# Approximate values from a learned model for possibly hypothetical materials (not calculations)

- TlSe (211) contacted by Ti3Al (0001): ML-r2SCAN+rVV10 with HSE06 band edges (remark: this method failed a lab check) hole Schottky barrier 0.41 eV
- LaScRh2Zn [I-4m2]: ML-r²SCAN max. plasma freq. 3.72 eV
- SbP3Se6 [P21/m]: ML-r2SCAN and r2SCAN+rVV10 refractive index (RI) 3.69
- TeSe [P1], Se-site F, under the most favorable growth conditions for the defect: ML-r2SCAN+rVV10 with HSE06 band edges (remark: further charges may be stable) formation energy in the 0 charge state with the Fermi level at the valence band maximum 1.23 eV
- NbRh2SF9 [C2/m], temperature: 300 K: ML-r2SCAN+rVV10 κ_ph 3.8 W/(m K)
- LiNO3 [P4332]: ML-r²SCAN constant-volume specific heat (Cv, 298 K) 1.15 J/g·K
- SrTa2F12 [P1]: ML-r²SCAN constant-volume specific heat (Cv, 298 K) 0.457 J/g·K
- LaCdZnGe2 [Pm]: ML-r²SCAN 11 component of the elastic stiffness tensor in Voigt notation 108 GPa